These calculated values have been blurred a little, so none is exact.

The ideal work of separation with unrelaxed surfaces for crystalline Zr3HfC4 on amorphous ZrO2 with 2 O/nm² between them (remark: a learned potential made the glass), according to approximate r²SCAN, is about 4.6 J/m^2.
The predicted ideal work of separation with unrelaxed surfaces for crystalline AlRu on amorphous Al2O3 with 4.5 O/nm² between them (remark: a learned potential made the glass), using approximate r²SCAN, is about 2.42 J/m^2.
This section concerns the interface between Bi$_3$Lu and amorphous SiO$_2$ (remark: a learned potential made the glass), whose ideal work of separation with unrelaxed surfaces in approximate r²SCAN is 0.39 J/m^2.
If you need the work of separation without relaxation for the NbS$_2$/single-layer Sb$_2$Te$_3$ contact, approximate r2SCAN+rVV10 gives about 0.63 J/m^2.
Approximate r²SCAN predicts the ideal work of separation with unrelaxed surfaces for crystalline HfAlC2 on amorphous HfO2 with 4.5 O/nm² between them (remark: a learned potential made the glass) to be 3.7 J/m^2.
System: the interface between Al$_3$Cd and amorphous HfO$_2$ (remark: a learned potential made the glass); functional: approximate r²SCAN; ideal work of separation with unrelaxed surfaces: about 1.9 J/m^2.
System: monolayer GaS on Sc(0001) (remark: the sheet didn't stay whole); functional: approximate r2SCAN+rVV10; work of separation without relaxation: 5.01 J/m^2.
Density functional theory with approximate r²SCAN puts the ideal work of separation with unrelaxed surfaces for the interface between crystalline IrW and amorphous Al$_2$O$_3$ (remark: a learned potential made the glass) at 2.91 J/m^2.
Approximate r²SCAN predicts the ideal work of separation with unrelaxed surfaces for the interface between largely disordered PtZr and amorphous HfSiO$_4$ (remark: a learned potential made the glass) to be about 2.31 J/m^2.
In the case of the interface between crystalline Pd$_3$Ir and amorphous HfSiO$_4$ (remark: a learned potential made the glass), the ideal work of separation with unrelaxed surfaces from approximate r²SCAN is about 0.08 J/m^2.
With exchange and correlation described by approximate r²SCAN, the ideal work of separation with unrelaxed surfaces for the interface between crystalline Cr and amorphous HfO$_2$, with 7 interfacial O atoms per nm² (remark: a learned potential made the glass) is about 2.07 J/m^2.
The approximate r²SCAN prediction for the ideal work of separation with unrelaxed surfaces of the interface between largely disordered NbNi and amorphous ZrO$_2$, with 2 interfacial O atoms per nm² (remark: a learned potential made the glass) is about 3.8 J/m^2.
Method: approximate r2SCAN+rVV10; property: work of separation without relaxation; structure: the Rh(100)/single-layer WS$_2$ contact; value: about 1.9 J/m^2.
